an ML model of a dielectric-dependent hybrid + SOC predicts that KTa0.75Nb0.25O3/PbTiO3, pseudomorphic on SrHf0.75Ti0.25O3(001) (remark: this method failed a lab check) has a valence band offset (first layer relative to the second layer) of -1.01 eV. an ML model of a dielectric-dependent hybrid + SOC gives PbSnO3/PbTi0.25Ge0.75O3, pseudomorphic on SrHf0.5Sn0.5O3(001) (remark: this method failed a lab check) a valence band offset (first layer relative to the second layer) of -0.33 eV. an ML model of a dielectric-dependent hybrid + SOC gives β-Al0.5In0.25Ga1.25O3/β-Al0.5In0.5GaO3, pseudomorphic on β-Al0.5Ga1.5O3(010) (remark: this method failed a lab check) a valence band offset (first layer relative to the second layer) of -0.13 eV. an ML model of a dielectric-dependent hybrid + SOC predicts that KTa0.25Sb0.75O3/AgNbO3 on SrTiO3(001) (remark: this method failed a lab check) has a valence band offset (first layer relative to the second layer) of -1.50 eV. an ML model of a dielectric-dependent hybrid + SOC predicts that β-AlGaO3/β-Ga2O3, pseudomorphic on β-In0.25Ga1.75O3(−201) (remark: this method failed a lab check) has a valence band offset (first layer relative to the second layer) of -0.15 eV. an ML model of a dielectric-dependent hybrid + SOC predicts that β-Al0.5In0.25Ga1.25O3/β-Al1.25In0.5Ga0.25O3, pseudomorphic on β-Al0.5Ga1.5O3(001) (remark: this method failed a lab check) has a valence band offset (first layer relative to the second layer) of 0.14 eV. an ML model of a dielectric-dependent hybrid + SOC gives β-(In0.125Ga0.875)2O3/β-Al1.25In0.25Ga0.5O3, pseudomorphic on β-Al0.5Ga1.5O3(010) (remark: this method failed a lab check) a valence band offset (first layer relative to the second layer) of 0.12 eV. an ML model of a dielectric-dependent hybrid + SOC predicts that PbSn0.75Ti0.25O3/BaSnO3, pseudomorphic on CaHfO3(001) (remark: this method failed a lab check) has a valence band offset (first layer relative to the second layer) of 1.28 eV. an ML model of a dielectric-dependent hybrid + SOC gives LaAl0.25Y0.75O3/KNb0.25Sb0.75O3, pseudomorphic on SrTiO3(001) (remark: this method failed a lab check) a valence band offset (first layer relative to the second layer) of 0.65 eV. an ML model of a dielectric-dependent hybrid + SOC gives β-Al0.5In0.5GaO3/β-AlGaO3, pseudomorphic on β-Al0.5Ga1.5O3(001) (remark: this method failed a lab check) a valence band offset (first layer relative to the second layer) of 0.42 eV. an ML model of a dielectric-dependent hybrid + SOC gives β-(In0.125Ga0.875)2O3/β-(Al0.625Ga0.375)2O3, pseudomorphic on β-Al1.25In0.25Ga0.5O3(001) (remark: this method failed a lab check) a valence band offset (first layer relative to the second layer) of 0.24 eV. an ML model of a dielectric-dependent hybrid + SOC predicts that β-(Al0.375Ga0.625)2O3/β-(Al0.625Ga0.375)2O3, pseudomorphic on β-AlGaO3(010) (remark: this method failed a lab check) has a valence band offset (first layer relative to the second layer) of 0.09 eV.